Surrogate-model predictions

| Compound | Theory | Work of separation [J/m²] |
|---|---|---|
| Th3Sb4(110) (I-43d)/AgI(110) (F-43m) | ML-r2SCAN+rVV10 | 1 |